Estimated by a model fitted to DFT

We ran ML-estimated r²SCAN+rVV10 on a lead(110)/lutetium niobate (010) stack (remark: this method failed a lab check: work of separation) and found that its separation work is 0.36 J m-2.